Estimated by a model fitted to DFT

compound & method & remark & result \\
\hline
P-6m2 MoP(10-11) on P63/mmc Ti(10-10) & ML-estimated r²SCAN+rVV10 & - & ideal work of separation (W_sep) 4.73 J/m^2 \\
Pbcn V2C(010) on P63mc AlN(10-10) & ML-estimated r²SCAN+rVV10 & this method failed a lab check: work of separation & ideal work of separation (W_sep) 3.61 J/m^2 \\
Ag(001) on Sr-terminated SrSnO3(010) & ML-estimated r²SCAN+rVV10 & this method failed a lab check: a work of adhesion's change between two substrates & separation work 0.84 J/m^2 \\
tetragonal NbP(103)/tetragonal Ta2Ni(211) stack & ML-estimated r²SCAN+rVV10 & - & ideal work of separation (W_sep) 4.23 J/m^2 \\
Fm-3m Ag(110) on P42/mnm RuIn3(101) & ML-estimated r²SCAN+rVV10 & this method failed a lab check: work of separation & ideal work of separation (W_sep) 2.08 J/m^2 \\
Nb(110) on β-gallia-structured Ga2O3(010) & ML-estimated r²SCAN+rVV10 & this method failed a lab check: a work of adhesion's change between two substrates & separation work 3.37 J/m^2 \\
P42/mnm IrO2(110) on P63/mmc Os(10-10) & ML-estimated r²SCAN+rVV10 & - & ideal work of separation (W_sep) 3.01 J/m^2 \\
trigonal Ta2C(01-11)/orthorhombic TiSi(001) stack & ML-estimated r²SCAN+rVV10 & - & ideal work of separation (W_sep) 3.11 J/m^2 \\
hexagonal Pd2Si(11-21)/hexagonal La10Si8O3(10-10) stack & ML-estimated r²SCAN+rVV10 & - & ideal work of separation (W_sep) 2.56 J/m^2 \\
cubic Li3Sb(110)/monoclinic HfSe3(001) stack & ML-estimated r²SCAN+rVV10 & - & ideal work of separation (W_sep) 0.65 J/m^2 \\
Cmcm Pd3S(001) on Im-3m Ta(110) & ML-estimated r²SCAN+rVV10 & - & ideal work of separation (W_sep) 4.25 J/m^2 \\
cubic ScB12(100)/orthorhombic ZnGeN2(010) stack & ML-estimated r²SCAN+rVV10 & this method failed a lab check: work of separation & ideal work of separation (W_sep) 3.53 J/m^2 \\
B2 TiTc(110)/orthorhombic FeAl6(001) stack & ML-estimated r²SCAN+rVV10 & - & ideal work of separation (W_sep) 4.07 J/m^2 \\
bcc Na(111)/SiO2(101) (P41212) stack & ML-estimated r²SCAN+rVV10 & this method failed a lab check: work of separation & ideal work of separation (W_sep) 2.6 J/m^2 \\
Fm-3m Rh(100) on C2/m Pt3Si(11-1) & ML-estimated r²SCAN+rVV10 & - & ideal work of separation (W_sep) 4.28 J/m^2 \\
tetragonal Mo5Si3(100)/rock-salt TmN(100) stack & ML-estimated r²SCAN+rVV10 & this method failed a lab check: work of separation & ideal work of separation (W_sep) 2.9 J/m^2 \\